{"compound": "AgTe₆Zr₃ (0001)", "space_group": "P3̄1m, #162", "method": "ML-RPBE", "DFT-RPBE adsorption energy E_ads of O [eV]": 1.15}
{"compound": "Co5Fe3(PO4)6", "space_group": "P-1", "system": "(101) surface", "method": "ML-r²SCAN", "adsorption energy of CO calculated with the r²SCAN functional [eV]": -0.79}
{"compound": "Ir₂PdY₃ (221)", "space_group": "Cmmm, #65", "method": "ML-RPBE", "DFT-RPBE adsorption energy E_ads of O [eV]": -1.61}
{"compound": "PrScSn (010)", "space_group": "Pnma, #62", "method": "ML-BEEF-vdW, on RPBE's structures", "adsorption energy ΔE_H calculated with the BEEF-vdW functional [eV]": -0.98}
{"compound": "Fe₃Ga (110)", "space_group": "Fm3̄m, #225", "method": "an ML model of the study of adsorption in HSE06 (starting from r²SCAN's structures)", "HSE06 ΔE_ads(C) [eV]": 1.73}
{"compound": "O₄ScY (010)", "space_group": "Cm, #8", "method": "an ML model of the study of adsorption in HSE06 (starting from r²SCAN's structures)", "OH adsorption energy (HSE06) [eV]": 0.60}
{"compound": "CuMgO₄Pt (001)", "space_group": "Imma, #74", "method": "ML-RPBE", "E_ads of OH (RPBE) [eV]": 0.60}
{"compound": "YSi48", "space_group": "Pmm2", "system": "(011) surface", "method": "ML-r²SCAN", "adsorption energy of OH calculated with the r²SCAN functional [eV]": -1.76}
{"compound": "BaCu₂Ru₂ (100)", "space_group": "I4/mmm, #139", "method": "ML-RPBE", "DFT-RPBE adsorption energy E_ads of N [eV]": -0.47}
{"compound": "Mg₆O₈Sn (100)", "space_group": "Fm3̄m, #225", "method": "ML-r²SCAN", "adsorption energy of NH₃ calculated with the r²SCAN functional [eV]": -1.28}
{"compound": "AsSeTi (100)", "space_group": "Immm, #71", "method": "ML-RPBE", "DFT-RPBE adsorption energy E_ads of H [eV]": 0.29}
{"compound": "Bi₂SSb₄Se₇ (110)", "space_group": "Cmcm, #63", "method": "ML-RPBE", "E_ads of OH (RPBE) [eV]": 0.69}
{"compound": "Al₃Ti (112)", "space_group": "I4/mmm, #139", "method": "ML-r²SCAN", "hydrogen adsorption energy calculated with the r²SCAN functional [eV]": -0.60}
{"compound": "CGe₃Tb₅ (101̄1)", "space_group": "P6₃/mcm, #193", "method": "ML-r²SCAN", "adsorption energy of CO calculated with the r²SCAN functional [eV]": -2.25}
{"compound": "GaTi₃Zn₆ (001)", "space_group": "I4/mmm, #139", "method": "ML-r²SCAN", "chlorine adsorption energy calculated with the r²SCAN functional [eV]": -1.56}
{"compound": "Mn₄Pt₈Sc (100)", "space_group": "I4/mmm, #139", "method": "ML-r²SCAN", "sulfur adsorption energy calculated with the r²SCAN functional [eV]": -2.19}
{"compound": "CoSb2", "space_group": "Pa-3", "system": "(100) surface", "method": "ML-RPBE", "E_ads of OH (RPBE) [eV]": 0.37}
{"compound": "BiLiS₂ (101̄4)", "space_group": "R3̄m, #166", "method": "ML-r²SCAN", "adsorption energy of OH calculated with the r²SCAN functional [eV]": 1.02}
{"compound": "BiNbZn₂ (112)", "space_group": "P4₂/mmc, #131", "method": "ML-r²SCAN", "oxygen adsorption energy calculated with the r²SCAN functional [eV]": -1.53}
{"compound": "Ag₄Au₉Cu₂Pd (021)", "space_group": "Cmcm, #63", "method": "ML-RPBE", "DFT-RPBE adsorption energy E_ads of N [eV]": 2.24}
{"compound": "IrMo₂Rh₅ (102)", "space_group": "Amm2, #38", "method": "ML-RPBE", "E_ads of HCOO (RPBE) [eV]": -1.56}
{"compound": "Ba₈Ge₇N₈S (010)", "space_group": "Ibam, #72", "method": "ML-BEEF-vdW, on RPBE's structures", "adsorption energy ΔE_H calculated with the BEEF-vdW functional [eV]": -0.39}
{"compound": "BIrPd (311)", "space_group": "Fdd2, #43", "method": "ML-r²SCAN", "oxygen adsorption energy calculated with the r²SCAN functional [eV]": -0.57}
{"compound": "CNS₂Y₄ (011̄2)", "space_group": "P3̄m1, #164", "method": "ML-RPBE", "DFT-RPBE adsorption energy E_ads of H [eV]": -0.53}
{"compound": "Fe3B", "space_group": "Pm-3n", "system": "(310) surface", "method": "ML-RPBE", "DFT-RPBE adsorption energy E_ads of O [eV]": -0.84}
{"compound": "GaMgO₃ (021)", "space_group": "P2₁/m, #11", "method": "ML-RPBE", "E_ads of CH₃ (RPBE) [eV]": 0.10}
{"compound": "AlCo₂Fe₂ (011̄8)", "space_group": "R3̄m, #166", "method": "ML-r²SCAN", "sulfur adsorption energy calculated with the r²SCAN functional [eV]": -2.51}
{"compound": "HfNi₃ (331)", "space_group": "Fm3̄m, #225", "method": "an ML model of the study of adsorption in HSE06 (starting from r²SCAN's structures)", "HSE06 ΔE_ads(H) [eV]": -0.94}
{"compound": "AsNiU (210)", "space_group": "Pnma, #62", "method": "ML-RPBE", "DFT-RPBE adsorption energy E_ads of H [eV]": -0.51}
{"compound": "Al₂Ga₃Y (101̄2)", "space_group": "P3̄m1, #164", "method": "an ML model of the study of adsorption in HSE06 (starting from r²SCAN's structures)", "CO adsorption energy (HSE06) [eV]": -0.79}
{"compound": "S₆V₃Zr (112̄1)", "space_group": "P6₃22, #182", "method": "ML-r²SCAN", "adsorption energy of OH calculated with the r²SCAN functional [eV]": -1.40}
{"compound": "Re₄RuTi (111)", "space_group": "F4̄3m, #216", "method": "ML-r²SCAN", "adsorption energy of H₂O calculated with the r²SCAN functional [eV]": -1.03}